# Neural-network predictions for materials that may not exist

Sr2NiCoSi4O12 (C2) | ML-r2SCAN+U (remark: without LO-TO splitting) | highest phonon wavenumber at q = 0 (without LO–TO splitting): 1046 cm⁻¹
amorphous Sn62Ti38 oxide | ML-r2SCAN+rVV10 (remark: a learned potential made the glass) | E_form: -2.34 eV per atom
SrBeIrAu2 (Fddd) | ML-PBEsol with spin–orbit coupling | ρ(300 K): 26.0 μΩ-cm
orthorhombic GaY2(012) surface (Pmmn) | ML-GGA-PBEsol | work function: 3.32 eV